a-Si0.6Ca0.4O1.16N0.29/GaN gate stack / ML-r2SCAN with hybrid band edges (remark: a learned potential made the glass; this method failed a lab check) / electron tunneling barrier 2.7 eV
a-P0.6La0.4S2.1/4H-SiC gate stack / ML-r2SCAN with hybrid band edges (remark: a learned potential made the glass; this method failed a lab check) / electron tunneling barrier 1.4 eV
amorphous YScO3 on GaN / ML-r2SCAN with hybrid band edges (remark: a learned potential made the glass; this method failed a lab check) / electron tunneling barrier 1.5 eV
a-Ga0.9Al0.1O1.5/Si gate stack / ML-r2SCAN with hybrid band edges (remark: a learned potential made the glass; this method failed a lab check) / electron tunneling barrier -0.5 eV
a-Tb0.6Ta0.4O1.16N0.5/4H-SiC gate stack / ML-r2SCAN with hybrid band edges (remark: a learned potential made the glass; this method failed a lab check; 4f levels left out) / electron tunneling barrier -0.2 eV
a-Si3N4/InGaAs2 gate stack / ML-r2SCAN with hybrid band edges (remark: a learned potential made the glass; this method failed a lab check) / electron tunneling barrier 2.8 eV
a-Sm0.6Al0.4O1.5/monolayer MoTe2 gate stack / ML-r2SCAN with hybrid band edges (remark: a learned potential made the glass; this method failed a lab check; 4f levels left out) / electron tunneling barrier 2.6 eV
a-Be0.8Hf0.2O1.2/4H-SiC gate stack / ML-r2SCAN with hybrid band edges (remark: a learned potential made the glass; this method failed a lab check) / electron tunneling barrier 1.6 eV
a-Zn0.9Lu0.1O1.05/monolayer MoTe2 gate stack / ML-r2SCAN with hybrid band edges (remark: a learned potential made the glass; this method failed a lab check) / electron tunneling barrier 0.3 eV
a-Hf0.9P0.1O2.05/GaN gate stack / ML-r2SCAN with hybrid band edges (remark: a learned potential made the glass; this method failed a lab check) / electron tunneling barrier 2.2 eV
a-Si0.6Be0.4O0.97N0.42/4H-SiC gate stack / ML-r2SCAN with hybrid band edges (remark: a learned potential made the glass; this method failed a lab check) / electron tunneling barrier 2.3 eV
a-ScTaO4/GaAs gate stack / ML-r2SCAN with hybrid band edges (remark: a learned potential made the glass; this method failed a lab check) / electron tunneling barrier 1.6 eV
a-Sc0.9Nd0.1O1.29N0.14/monolayer MoTe2 gate stack / ML-r2SCAN with hybrid band edges (remark: a learned potential made the glass; this method failed a lab check; 4f levels left out) / electron tunneling barrier 2.4 eV
amorphous AlN on monolayer WSe2 / ML-r2SCAN with hybrid band edges (remark: a learned potential made the glass; this method failed a lab check) / electron tunneling barrier 0.9 eV
amorphous Si0.9Ca0.1O1.9 on monolayer MoTe2 / ML-r2SCAN with hybrid band edges (remark: a learned potential made the glass; this method failed a lab check) / electron tunneling barrier 2.2 eV
amorphous Sc0.8Hf0.2O1.37N0.15 on 4H-SiC / ML-r2SCAN with hybrid band edges (remark: a learned potential made the glass; this method failed a lab check) / electron tunneling barrier 0.4 eV
a-Ba2Y2O5/monolayer MoS2 gate stack / ML-r2SCAN with hybrid band edges (remark: a learned potential made the glass; this method failed a lab check) / electron tunneling barrier 3.3 eV
a-Be0.9Mg0.1O/Ge gate stack / ML-r2SCAN with hybrid band edges (remark: a learned potential made the glass; this method failed a lab check) / electron tunneling barrier 3.9 eV
a-Ga2O3/monolayer MoSe2 gate stack / ML-r2SCAN with hybrid band edges (remark: a learned potential made the glass; this method failed a lab check) / electron tunneling barrier -0.3 eV
a-Si0.6Be0.4O1.6/monolayer WS2 gate stack / ML-r2SCAN with hybrid band edges (remark: a learned potential made the glass; this method failed a lab check) / electron tunneling barrier 2.8 eV
amorphous Y0.9Hf0.1O1.33N0.15 on 4H-SiC / ML-r2SCAN with hybrid band edges (remark: a learned potential made the glass; this method failed a lab check) / electron tunneling barrier 0.0 eV
a-Zr0.6Ti0.4O1.71N0.19/4H-SiC gate stack / ML-r2SCAN with hybrid band edges (remark: a learned potential made the glass; this method failed a lab check) / electron tunneling barrier -0.4 eV
a-Dy0.5Zr0.5S1.5N0.17/GaN gate stack / ML-r2SCAN with hybrid band edges (remark: a learned potential made the glass; this method failed a lab check; 4f levels left out) / electron tunneling barrier 0.7 eV
a-Lu2O3/monolayer MoTe2 gate stack / ML-r2SCAN with hybrid band edges (remark: a learned potential made the glass; this method failed a lab check) / electron tunneling barrier 2.6 eV